Machine-learning estimates, not calculations

## Hf0.5Zr0.5O2 in hafnia's polar orthorhombic form, with Hf and Zr in alternate (001) planes, silver on the zirconium site paired with bromine substituting for oxygen
surrogate HSE06 results
pair binding energy (Ag_Zr(-3) + Br_O(+1) → Ag_Zr–Br_O(-2)): 1.49 eV

## bixbyite In2O3, complex of an Al atom occupying an In site and S on the O site
ML-HSE06 results
remark: shallow levels aren't counted
ε(+6/+4) − E_V: 0.69 eV

## alpha-quartz SiO2, nearest-neighbor pair of an oxygen vacancy and substitutional scandium on the silicon sublattice
ML-HSE06 results
energy gain upon Sc_Si(-1) + v_O(0) → Sc_Si–v_O(-1): 0.4 eV

## crystalline InGaZnO4, with Ga and Zn ordered in rows, substitutional tin on the zinc sublattice beside lithium on the zinc site
ML-estimated HSE06 results
reaction energy gain for Li_Zn(-1) + Sn_Zn(+2) → Li_Zn–Sn_Zn(+1): 0.85 eV

## rhombohedral LaAlO3, Mo on La's site next to Si on Al's site
surrogate HSE06 results
binding energy (positive if they attract) (Fermi level at the valence band's top): -0.17 eV

## hexagonal La2O3, C on O's site next to N on O's site
surrogate HSE06 results
remark: shallow levels aren't counted
transition level above valence band (+5/+3): 2.54 eV

## rutile TiO2, complex of Fe substituting for Ti and a Te_O substitution
ML-HSE06 results
binding energy at E_F = the host's own trapped hole's level: 0.22 eV

## diamond cubic silicon [Fd-3m], selenium substitutional paired with interstitial vanadium
ML-HSE results
remark: shallow levels aren't counted
(+/0) defect level above the top of the valence band: 0.97 eV

## 2H-AlN, one Sc atom in place of a host Al atom in the first coordination shell of Ni occupying one Al site
ML-predicted HSE06 results
binding energy in the neutral charge state: 0.05 eV

## bixbyite Y2O3, first-neighbour pair formed by the Mg_Y substitutional defect and Na at a site normally held by Y
ML-predicted HSE06 results
remark: shallow levels aren't counted
0/-1 thermodynamic level (from VBM): 1.03 eV

## α-SnO [P4/nmm], As on O's site next to interstitial Na
ML-estimated HSE06 results
binding energy (positive if they attract) (Fermi level at mid-gap): 0.46 eV

## 2H-WSe2 [P63/mmc], Ca on W's site next to interstitial Cu
ML-estimated HSE06 results
complex binding energy, Ca_W(-2) + Cu_i(+1) → Ca_W–Cu_i(-1): 1.06 eV

## monoclinic HfO2, nearest-neighbor pair of phosphorus replacing an oxygen atom and substitutional niobium on the hafnium sublattice
ML-predicted HSE06 results
complex binding energy, Nb_Hf(+1) + P_O(+3) → Nb_Hf–P_O(+4): -0.15 eV

## c-BAs, complex of carbon in place of one arsenic atom and strontium replacing a boron atom
estimated HSE06 results
remark: shallow levels aren't counted
transition level above valence band (-1/-2): 1.54 eV

## baddeleyite (ZrO2), Sc_Zr substitutional defect with an interstitial Zr atom as its nearest neighbour
ML-predicted HSE06 results
remark: shallow levels aren't counted
charge transition level (+3/+2) below the conduction band minimum: 1.76 eV

## alpha-Al2O3, 1NN complex of one Li atom in place of a host Al atom with a single P atom replacing O
estimated HSE06 results
remark: shallow levels aren't counted
transition level above valence band (-1/-2): 3.89 eV